Estimates for ideal, clean interfaces

{"compound": "P21/m ZrSe3(001) on I41/a SrZnF4(001)", "method": "surrogate r²SCAN+rVV10", "work per unit area to separate the interface into two free surfaces [J/m²]": 0.26}